Rough figures, taken from calculations and perturbed at random.

As for AlAs0.6875P0.3125/In0.25Ga0.75P, (110) orientation, at the in-plane lattice constant of GaAs, the ΔEc (In0.25Ga0.75P relative to AlAs0.6875P0.3125) with approximate HSE06+SOC comes out at 0.20 eV.
Estimated ΔEv (GeSe relative to Mo0.5W0.5S2) for monolayer Mo0.5W0.5S2 stacked on monolayer GeSe (remark: this method failed a lab check: barrier for holes) (approximate r2SCAN+rVV10 with HSE06 band edges): about 1.0 eV.
For C replacing N (C(N)) in wurtzite GaN (P6_3mc), approximate HSE06 hybrid DFT gives the (0/-) CTL above the VBM as about 0.71 eV.
For Sn for Si in the film (site 7, with 4 Ti, 2 Ge and 2 Si as neighbours) at a contact of amorphous Ti0.33(Si,Ge)0.67 on Si0.5Ge0.5, sample 4, the segregation energy relative to the bulk at the approximate r2SCAN (VASP, relaxed) level of theory is 0.2 eV.
With exchange and correlation described by approximate r2SCAN meta-GGA, the energy to transfer the dopant from the In0.5Ga0.5As interior to the interface for a substitutional Sc impurity (Ga or In site) at the In0.5Ga0.5As/InP(001) interface (0.72×10¹⁴/cm²) is -0.12 eV.
The ΔΦBn that approximate HSE06+SOC assigns to a-Ti0.50(Si,Ge)0.50/Si0.5Ge0.5 (contact sample 1, dopant: Al on Ge, plane 4, site 3, NN: 2 Ge, 2 Si) is about 0.99 eV.
